Compound & Functional & Remark & Dens. [g/cm^3] \\
\hline
amorphous Ba$_{15.7}$Hf$_{15}$Ta$_{6.7}$O$_{62.5}$ & ML-r2SCAN+rVV10 & a learned potential made the glass & 7.11 \\
amorphous Si96Ge4 oxide & ML-r2SCAN+rVV10 & a learned potential made the glass & 2.27 \\
amorphous Te51Mg30Ga19 oxide & ML-r2SCAN+rVV10 & a learned potential made the glass & 4.98 \\
amorphous Ti$_{22.7}$La$_{9.4}$Si$_{2.8}$O$_{65.1}$ & ML-r2SCAN+rVV10 & a learned potential made the glass & 4.60 \\
amorphous AlWSiSb (atomic ratio Al:W:Si:Sb = 30:28:30:12) & ML-r2SCAN+rVV10 & a learned potential made the glass & 8.11 \\
amorphous Si92Al8 oxynitride with 20% N & ML-r2SCAN+rVV10 & a learned potential made the glass & 2.46 \\
amorphous Sn$_{13.2}$Ga$_{10.7}$W$_{8.4}$O$_{67.7}$ & ML-r2SCAN+rVV10 & a learned potential made the glass & 6.10 \\
amorphous WIrMoSi (atomic ratio W:Ir:Mo:Si = 56:4:4:36) & ML-DFT-r2SCAN & a learned potential made the glass & 13.92 \\
amorphous Ga$_{23.8}$Zn$_{20.3}$O$_{55.9}$ & ML-r2SCAN+rVV10 & a learned potential made the glass & 5.29 \\
amorphous Ge$_{18.7}$Al$_{13}$Na$_{5}$B$_{1.5}$O$_{61.8}$ & ML-r2SCAN+rVV10 & a learned potential made the glass & 3.57 \\
amorphous Zr$_{29.6}$Mg$_{4.4}$Sr$_{3}$O$_{56.1}$N$_{6.9}$ & ML-r2SCAN+rVV10 & a learned potential made the glass & 5.18 \\
amorphous Zr86Si14 oxide & ML-r2SCAN+rVV10 & a learned potential made the glass & 5.09 \\
amorphous Hf$_{19.2}$Al$_{13}$B$_{4}$O$_{63.8}$ & ML-r2SCAN+rVV10 & a learned potential made the glass & 6.96 \\
amorphous In$_{32.6}$Ti$_{6.2}$O$_{61.2}$ & ML-r2SCAN+rVV10 & a learned potential made the glass & 6.48 \\
amorphous ZrNiP (atomic ratio Zr:Ni:P = 75:20:5) & ML-DFT-r2SCAN & a learned potential made the glass & 6.80 \\
amorphous GeSbSe (atomic ratio Ge:Sb:Se = 31:27:42) & ML-r2SCAN+rVV10 & a learned potential made the glass & 5.15 \\
amorphous Al$_{12.6}$Si$_{12.6}$K$_{7.7}$B$_{7.7}$O$_{59.4}$ & ML-r2SCAN+rVV10 & a learned potential made the glass & 2.23 \\
amorphous Al$_{24.8}$In$_{7.4}$Sn$_{6.6}$O$_{61.3}$ & ML-r2SCAN+rVV10 & a learned potential made the glass & 4.68 \\
amorphous B$_{31.9}$Mg$_{10.1}$O$_{58}$ & ML-r2SCAN+rVV10 & a learned potential made the glass & 2.23 \\
amorphous Ti$_{32.3}$Ta$_{3.6}$O$_{44.8}$N$_{19.2}$ & ML-r2SCAN+rVV10 & a learned potential made the glass & 4.71 \\
amorphous Ga51Ge41Sn8 oxide & ML-r2SCAN+rVV10 & a learned potential made the glass & 4.90 \\
amorphous Si$_{17.2}$Al$_{10.4}$Ti$_{5.7}$Ba$_{2.5}$O$_{64.1}$ & ML-r2SCAN+rVV10 & a learned potential made the glass & 2.89 \\
amorphous GaAsTe (atomic ratio Ga:As:Te = 16:5:79) & ML-r2SCAN+rVV10 & a learned potential made the glass & 5.51 \\
amorphous SbSeS (atomic ratio Sb:Se:S = 17:47:36) & ML-r2SCAN+rVV10 & a learned potential made the glass & 3.95 \\
amorphous Ge22S56Te22 & ML-r2SCAN+rVV10 & a learned potential made the glass & 3.44 \\
amorphous Hf$_{22.1}$B$_{13.5}$O$_{64.4}$ & ML-r2SCAN+rVV10 & a learned potential made the glass & 7.15 \\
amorphous Te76Ge24 oxide & ML-r2SCAN+rVV10 & a learned potential made the glass & 5.31 \\
amorphous Ge48Pt25Se27 & ML-r2SCAN+rVV10 & a learned potential made the glass & 7.51 \\
amorphous Sn$_{16.1}$In$_{10.2}$Ti$_{6.3}$Hf$_{2.5}$O$_{65}$ & ML-r2SCAN+rVV10 & a learned potential made the glass & 6.50 \\
amorphous Si9Te73S18 & ML-r2SCAN+rVV10 & a learned potential made the glass & 4.91 \\
amorphous Sb18Ge6Se68Te8 & ML-r2SCAN+rVV10 & a learned potential made the glass & 4.85 \\
amorphous Zn$_{21.1}$In$_{10.5}$Sn$_{10.5}$O$_{57.9}$ & ML-r2SCAN+rVV10 & a learned potential made the glass & 6.31 \\